Estimates, from a fitted model

# ML-estimated lattice constant a [Å]
La4Al3 (space group I-43d) 10.52
YTi3(LaO3)4 (space group R32) 6.70
Ga12SiTb4 (space group Im-3m, #229) 8.00
Fe3Si0.11P0.89 (space group I-4) 9.51
NdOCl0.01I0.99 (space group P4/nmm, #129) 4.119
NaV7O12 (space group Im-3) 6.93
HfN4As2 (space group P42/mnm, #136) 8.03
GaMo6S8 (space group R-3, #148) 9.97
Mn6TbSi6 (space group P6/mmm) 5.518
SrCa2Ti2H14 (space group I4/mmm, #139) 5.748
Ru0.85Ir0.15 (space group P63/mmc, #194) 3.075
wadeite-type Rb2HfSi3O9 6.99
Sc2ZnO4 (space group Fd-3m, #227) 9.02
Nb1.8V1.2Pt (space group Pm-3n, #223) 4.953
Ni0.87Cu0.13Co2S4 (space group Fd-3m, #227) 9.58
Cs2TeMo3Se12 (space group P63, #173) 10.30
Ce0.89Sb0.11Ni1.85As2 (space group I4/mmm, #139) 4.110
NaYbCr4O8 (space group F-43m, #216) 8.30
Na6V8P5O35 (space group R32, #155) 8.10
Ba4Mn3Ge3O15 (space group P63/m, #176) 8.48
Tl6TaVS8 (space group P-4m2, #115) 8.16
La21Rh8Bi7N12 (space group Fm-3m, #225) 7.28
P2S2Se (space group R-3m, #166) 7.15
AgHg13 (space group Fm-3c) 10.12
Cu2.07Zn1.06Ge0.86Sn0.06Si0.04Se4 (space group I-4, #82) 5.612
LaCoMg (space group P-62m, #189) 7.53
Cs2KLaBr6 (space group P4/nbm, #125) 11.46
In0.0285Bi1.35Sb0.5415Pt (space group Pa-3, #205) 7.08
CaCoNO (space group P63mc, #186) 3.702
Sc3CoSi4 (space group R3, #146) 8.16
Ti0.982Nb0.118Al0.72Zn0.18 (space group P4/mmm, #123) 3.274
Mn4Te3Se (space group P4/nmm, #129) 4.910